Read every value below as a machine-learned estimate of what the stated method would give, not as a calculation or measurement. Some random noise has been added.

The surrogate HSE06 defect-pair binding energy for the 1NN complex of the S-on-Si substitution with a single Cd atom replacing Ge in SiGe, ordered as zinc blende (the real alloy is random) (remark: all defects neutral) is about 2.63 eV.
If surrogate HSE06 is used for a pair of adjacent defects in Ge comprising an extra Zr atom between lattice sites and one P atom in place of a host Ge atom (remark: all defects neutral), the resulting defect-pair binding energy is 0.76 eV.
Result for silicon containing Ba at a site normally held by Si and In substituting for Si as nearest neighbours, surrogate HSE06 level, neutral-state binding energy: 0.76 eV.
Surrogate HSE06 puts the attachment energy (one extra neutral interstitial joining a neutral cluster, positive if bound) for silicon containing interstitial Na attached to a vacancy whose nearest neighbours include one S at 2.46 eV.
For the pair binding energy (neutral charge states, negative if unbound) for the 1NN complex of an interstitial B atom with Mn at a site normally held by Si in SiGe, the surrogate HSE06 value is 3.5 eV.
The surrogate HSE06 result for the pair stabilization energy (energy saved by combining two neutral defects into a neutral complex) of a single Be atom replacing Si as a nearest neighbour of the Na-on-Ge substitution in SiGe, ordered as zinc blende (the real alloy is random) is 1.59 eV.
Based on surrogate HSE06, the neutral-state binding energy for Si with an extra Nb atom between lattice sites sitting right next to an extra Co atom between lattice sites is estimated at 0.9 eV.
Method: surrogate HSE06; property: attachment energy (one extra neutral interstitial joining a neutral cluster, positive if bound); structure: the complex formed when the Pd interstitial joins a dopant-vacancy complex of composition GaV in germanium; value: about 3.1 eV.
For Mn substituting for Ge directly beside Ru at an interstitial site in SiGe, the surrogate HSE06 association energy (energy released on pairing, with all species neutral) is 1.82 eV.
Our surrogate HSE06 estimate of the defect-pair binding energy (all species neutral, positive for attraction) for an interstitial Fe atom immediately neighbouring Ag at a site normally held by Ge in germanium is 1.55 eV.
We report the surrogate HSE06 interstitial trapping energy (energy before capture minus energy after, neutral charge states throughout) for an extra Hf atom between lattice sites trapped by a dopant-vacancy complex of composition Zn2V in germanium as 2.4 eV.
The surrogate HSE06 result for the defect-pair binding energy of germanium with Br occupying one Ge site sitting right next to Co on the Ge sublattice (remark: all defects neutral) is about 1.3 eV.
If you need the defect-pair binding energy (all species neutral, positive for attraction) for germanium containing Si occupying one Ge site and interstitial Nb as nearest neighbours, surrogate HSE06 gives about 0.2 eV.
Surrogate HSE06 puts the neutral-pair binding energy for the Ga_Si substitutional defect and vanadium occupying one Si site side by side in Si (Fd-3m) at 0.9 eV.
In the case of the complex formed when interstitial Au joins a vacancy with three Se on neighbouring lattice sites in silicon, the capture energy (drop in energy on adding one neutral interstitial to the neutral cluster) from surrogate HSE06 is 2.7 eV.
Going by surrogate HSE06, the trap binding energy (last interstitial only, all species neutral, positive if trapped) for silicon containing O at an interstitial site attached to a vacancy whose nearest neighbours include four Sb should be 0.8 eV.
Note that the surrogate HSE06 pair binding energy for Mo on a host lattice site and an interstitial Mn atom side by side in Ge (remark: all defects neutral) is 2.46 eV.
